The following values are all machine-learning estimates of the named functional's results, rather than calculations or measurements. Some random noise has been added.

In this work, the interface segregation energy (lowest-energy interface site minus semiconductor bulk site) for one Zr atom in an interstitial position at the buried interface of amorphous TiO2-covered Si(001) (remark: an idealized interface; a learned potential made the glass) at the ML-r2SCAN level is about -3.08 eV.
The predicted neutral complex binding energy for a pair of adjacent defects in bulk 2H-WS2 comprising O at an interstitial site and the Y_W substitutional defect, using ML-HSE06, is about 0.7 eV.
Result for the 1NN complex of Ni substituting for Zn with one Cl atom in an interstitial position in ZnS, ML-HSE06 level, pair binding energy (neutral charge states, negative if unbound): about 3.0 eV.
The ML-HSE06 interstitial trapping energy for the Ni_i defect added to a dopant-vacancy complex of composition N4V in silicon (remark: all defects neutral) is about 0.7 eV.
Next is a single Mn interstitial and interstitial Sc side by side in silicon, where ML-HSE06 puts the complex binding energy (sum of the two neutral formation energies minus that of the neutral pair) at 1.0 eV.
We consider Mg at a site normally held by Si at the junction of Ag3Sb and Si(111) (remark: an idealized interface), for which the ML-r2SCAN interface segregation energy (lowest-energy interface site minus semiconductor bulk site) is -1.89 eV.
The predicted total association energy (energy released when the vacancy and all dopants come together, all species neutral) for the vacancy-dopant cluster GaMg3V in Si (Fd-3m), using ML-HSE06, is 6.4 eV.
The ML-r2SCAN value of the interfacial segregation energy (energy at the preferred interface site, taking the semiconductor interior as zero) for Fe at an interstitial site at the interface that Si(001) forms with TaB2 (remark: an idealized interface) is about -2.3 eV.
The value we adopt for the ML-HSE06 pairwise binding energy of the nearest-neighbour pair of Cl occupying one O site and Zn occupying one Ce site in CeO2 (remark: all defects neutral) is 4.0 eV.
For a system consisting of the centre in GaP (F-43m) resulting from the capture of an extra Co atom between lattice sites by a vacant P site, the ML-HSE06 binding energy (neutral pair relative to its separate neutral parts, positive if bound) is 2.4 eV.
In ML-HSE06, the binding energy (separated minus paired, all defects neutral) associated with Co at a site normally held by Al next to an empty As lattice site in AlAs (F-43m) is 1.2 eV.
With the ML-r2SCAN functional, the work of separation (relaxed, with the impurity staying on whichever surface gives the lower energy) for Ag(111) on Al-ended Ti2AlC(0001) (211 MAX structure) with 2/3 ML of C between them (remark: not checked against measurements) works out to about 0.8 J/m².
Entry for a single vanadium interstitial where Pt2Si meets Si(110) (remark: an idealized interface): ML-r2SCAN segregation energy (best interface site versus semiconductor bulk, negative values favour pile-up) = -1.7 eV.
In the ML-r2SCAN+rVV10 description of Li(110) deposited over 1 ML of B on Nb-ended NbB2(0001) (aluminium diboride structure) (remark: this method has passed no lab check, and failed one on pairs that react), the work of separation (relaxed, with the impurity staying on whichever surface gives the lower energy) is 2.8 J/m².
System: the Ni interstitial added to a dopant-vacancy complex of composition Sb2V in Si (Fd-3m); functional: ML-HSE06; interstitial detachment energy (cost of moving the added interstitial far from the cluster, all species neutral): 2.9 eV.
